Learned estimates of DFT results for known or invented materials (not simulated directly)

## amorphous Zr79Hf21 oxynitride with 47% N
ML-DFT (r2SCAN) results
remark: a learned potential made the glass
static relative permittivity: 28.7

## orthorhombic Ca-La-Pt compound Ca2LaPt3 (space group Pbam, No. 55)
ML-PBEsol + spin-orbit coupling results
ρ(300 K): 22.1 micro-ohm cm

## Pbcn Mo2C(111) on P63/mmc MoS2(0001)
ML-r²SCAN+rVV10 results
remark: this method failed a lab check
separation work: 1.62 J/m^2

## AgTaO3/PbTiO3 on La0.5Y0.5ScO3(001)
an ML model of a dielectric-dependent hybrid + spin-orbit coupling results
remark: this method failed a lab check
conduction band step from AgTaO3 to PbTiO3: -0.34 eV

## interface of GaAs0.3125Sb0.6875 with Zn0.625Cd0.375Se grown on InP(110)
ML-HSE06 + spin-orbit coupling results
remark: this method failed a lab check
valence band step from Zn0.625Cd0.375Se to GaAs0.3125Sb0.6875: 1.51 eV

## tetragonal BiSc8K4As2S (space group I-4m2, No. 119)
ML-DFT (r2SCAN) results
formation energy: -0.69 eV per atom

## orthorhombic Ti7C6N (space group Immm, No. 71)
ML-DFT (r2SCAN) results
incompressibility: 273 GPa

## Ca76Zr12Ni12 glass
ML-DFT (r2SCAN) results
remark: a learned potential made the glass
ΔE_form: 0.08 eV per atom